ML-r2SCAN+rVV10 gives Bi12SnO19 (I-4) a hole eff. mass of 4.8 mₑ.